Approximate values from a learned model for known or invented materials (not first-principles results).

| Formula | Symmetry | Functional | Remark | κL,min [W/m·K] |
|---|---|---|---|---|
| YPtCl7 | P21/c | ML-DFT (r2SCAN) | - | 0.39 |
| La3Fe4Zn2 | C2/m | ML-DFT (r2SCAN) | probably metallic, and in good metals electrons carry most of the heat | 0.51 |
| MgNiTi(AsO4)3 | R3c | ML-r2SCAN+U | - | 1.4 |
| TaV | Cmmm | ML-DFT (r2SCAN) | probably metallic, and in good metals electrons carry most of the heat | 0.80 |
| Zr5V9Mo3C17 | R32 | ML-DFT (r2SCAN) | probably metallic, and in good metals electrons carry most of the heat | 2.3 |
| Ba4In12PdRh | I4_1/amd | ML-DFT (r2SCAN) | probably metallic, and in good metals electrons carry most of the heat | 0.39 |
| SiZnGa5 | P4/mmm | ML-DFT (r2SCAN) | probably metallic, and in good metals electrons carry most of the heat | 0.52 |
| ordered Mg0.25Cd0.75Br2 | R-3m | ML-r2SCAN+rVV10 | - | 0.33 |
| V8Ni | I4/mmm | ML-DFT (r2SCAN) | probably metallic, and in good metals electrons carry most of the heat | 1.2 |
| Ti5NbCo4 | P4/mmm | ML-DFT (r2SCAN) | probably metallic, and in good metals electrons carry most of the heat | 1.2 |
| Y13Sn13Rh4Au2 | R-3m | ML-DFT (r2SCAN) | probably metallic, and in good metals electrons carry most of the heat | 0.59 |
| Ni3B (trinickel boride) | P2_1/m | ML-DFT (r2SCAN) | probably metallic, and in good metals electrons carry most of the heat | 1.5 |
| ZrTa6AlZnC5 | P4/mmm | ML-DFT (r2SCAN) | probably metallic, and in good metals electrons carry most of the heat | 1.2 |
| Ba3SbRu2Se9 | P-3m1 | ML-DFT (r2SCAN) | probably metallic, and in good metals electrons carry most of the heat | 0.51 |
| C10H11FeHfS8 | P21 | ML-r2SCAN+rVV10 | - | 0.60 |
| Mg(BF4)F | C2/c | ML-r2SCAN+U | - | 1.2 |
| Y2LiMg | Fm-3m | ML-DFT (r2SCAN) | probably metallic, and in good metals electrons carry most of the heat | 0.60 |
| Hf5Zr6Si2B3 | P-62m | ML-DFT (r2SCAN) | probably metallic, and in good metals electrons carry most of the heat | 0.9 |
| Ni4Mn3O10 | Pbca | ML-r2SCAN+U | - | 2.0 |
| Rb2UO2F4 | P2_1/c | ML-r2SCAN+rVV10 | - | 0.51 |
| Y2NiSe | Cmcm | ML-DFT (r2SCAN) | probably metallic, and in good metals electrons carry most of the heat | 0.69 |
| Ho10Hf3Sc12Ir9 | Cmmm | ML-DFT (r2SCAN) | probably metallic, and in good metals electrons carry most of the heat | 0.50 |
| Mg5AgIn8 | I-4 | ML-DFT (r2SCAN) | probably metallic, and in good metals electrons carry most of the heat | 0.42 |
| Cu8Ni8Ir7Au | Amm2 | ML-DFT (r2SCAN) | probably metallic, and in good metals electrons carry most of the heat | 1.0 |